Surrogate-model predictions

trigonal HfTe$_{2}$(0001)/trigonal SnSe$_{2}$(0001) stack; ML-estimated r2SCAN+rVV10 (remark: this method failed a lab check: work of separation); work of separation: 0.32 J/m²
cubic LiCl(100)/rhombohedral Bi$_{2}$GeTe$_{4}$(0001) stack; ML-estimated r2SCAN+rVV10; work of separation: 0.22 J/m²
fcc Cu(111)/tetragonal KInTe$_{2}$(100) stack; ML-estimated r2SCAN+rVV10 (remark: this method failed a lab check: work of separation); work of separation: 0.8 J/m²
orthorhombic Ta$_{3}$S$_{2}$(010)/body-centered tetragonal In(001) stack; ML-estimated r2SCAN+rVV10; work of separation: 0.48 J/m²
hexagonal TaB$_{2}$(10$\bar{1}$1)/orthorhombic Zr$_{3}$AlN(001) stack; ML-estimated r2SCAN+rVV10; work of separation: 3.35 J/m²
cubic Co$_{2}$MnSi(111)/TaN(10$\bar{1}$0) [P$\bar{6}$m2] stack; ML-estimated r2SCAN+rVV10; work of separation: 2.99 J/m²
orthorhombic Nb$_{2}$B$_{3}$(010)/fcc Pd(110) stack; ML-estimated r2SCAN+rVV10; work of separation: 4.79 J/m²
orthorhombic PtGe(011)/hexagonal MgB$_{2}$(10$\bar{1}$1) stack; ML-estimated r2SCAN+rVV10; work of separation: 2.08 J/m²
trigonal MgBr$_{2}$(0001)/tetragonal RbAgO(110) stack; ML-estimated r2SCAN+rVV10; work of separation: 0.25 J/m²
Cr(110)/orthorhombic perovskite-type LaInO$_{3}$(001) interface; ML-estimated r2SCAN+rVV10 (remark: this method failed a lab check: a work of adhesion's change between two substrates); work of separation: 2.91 J/m²
P42/mnm MoO2(100) on P-1 In4Sn3O12(001); ML-estimated r2SCAN+rVV10 (remark: this method failed a lab check: work of separation); work of separation: 1.88 J/m²
α-Pt$_{2}$Si(100)/rhombohedral KDyS$_{2}$(10$\bar{1}$4) stack; ML-estimated r2SCAN+rVV10 (remark: this method failed a lab check: work of separation); work of separation: 1.06 J/m²
monoclinic BaBiO$_{3}$(010)/hexagonal CrSi$_{2}$(10$\bar{1}$0) stack; ML-estimated r2SCAN+rVV10; work of separation: 3.28 J/m²
I4/mcm W2B(001) on I-4 ZnIn2Te4(100); ML-estimated r2SCAN+rVV10 (remark: this method failed a lab check: work of separation); work of separation: 2.14 J/m²
C2/m TaAs2(20-1) on P-3m1 PtSe2(0001); ML-estimated r2SCAN+rVV10; work of separation: 0.55 J/m²
Im-3m W(111) on I222 Ag2BaSnS4(010); ML-estimated r2SCAN+rVV10 (remark: this method failed a lab check: work of separation); work of separation: 2.3 J/m²
tetragonal TiAl$_{3}$(001)/cubic LuRh$_{2}$(100) stack; ML-estimated r2SCAN+rVV10; work of separation: 4.42 J/m²
P63/mmc Ti2AlC(0001) on P21/c Sr2B2O5(100); ML-estimated r2SCAN+rVV10 (remark: this method failed a lab check: work of separation); work of separation: 1.12 J/m²
Pnma Ni3B(001) on P21/c HfO2(10-1); ML-estimated r2SCAN+rVV10 (remark: this method failed a lab check: work of separation); work of separation: 2.06 J/m²
rock-salt InTe(110)/cubic PbSe(110) stack; ML-estimated r2SCAN+rVV10 (remark: this method failed a lab check: work of separation); work of separation: 0.89 J/m²
rhombohedral PtTe(0001)/trigonal Ti$_{6}$O(10$\bar{1}$0) stack; ML-estimated r2SCAN+rVV10; work of separation: 2.74 J/m²
4H-CdBr$_{2}$(0001) [4H polytype]/trigonal Ge$_{2}$As$_{2}$Te$_{5}$(0001) stack; ML-estimated r2SCAN+rVV10; work of separation: 0.26 J/m²
hexagonal Nb$_{2}$AlC(0001)/orthorhombic Si$_{2}$N$_{2}$O(110) stack; ML-estimated r2SCAN+rVV10 (remark: this method failed a lab check: work of separation); work of separation: 2.83 J/m²
Fd-3m Si(110) on R-3c Fe2O3(01-12); ML-estimated r2SCAN+rVV10; work of separation: 2.13 J/m²
tetragonal MoO$_{2}$(001)/orthorhombic Bi$_{2}$GeO$_{5}$(100) stack; ML-estimated r2SCAN+rVV10 (remark: this method failed a lab check: work of separation); work of separation: 1.67 J/m²
CsCl-type YbPd(110)/tetragonal ZnSnAs$_{2}$(110) stack; ML-estimated r2SCAN+rVV10 (remark: this method failed a lab check: work of separation); work of separation: 1.88 J/m²
zirconium germanate (001) deposited on potassium hexachloroplatinate (100); ML-estimated r2SCAN+rVV10; work of separation: 0.26 J/m²
tetragonal Ti$_{5}$Te$_{4}$(110)/hexagonal Cd(10$\bar{1}$1) stack; ML-estimated r2SCAN+rVV10; work of separation: 0.81 J/m²
P212121 BeO2H2(011) on P42/mnm GeO2(100); ML-estimated r2SCAN+rVV10; work of separation: 1.11 J/m²
copper(110) deposited on rubidium hexachloroplatinate (110); ML-estimated r2SCAN+rVV10 (remark: this method failed a lab check: work of separation); work of separation: 0.66 J/m²
P63/mmc Ti(0001) on Pm-3m LaPd3(110); ML-estimated r2SCAN+rVV10; work of separation: 4.1 J/m²
Ca(001)/Zr-ended 211 MAX-type Zr$_{2}$SnC(0001) interface; ML-estimated r2SCAN+rVV10 (remark: this method has passed no lab check, and failed one on pairs that react); work of separation: 1.83 J/m²